formula	symmetry	theory	Im ε_inter at ħω = 1 eV
LaCu2Si2	I4/mmm	ML-r²SCAN	17.5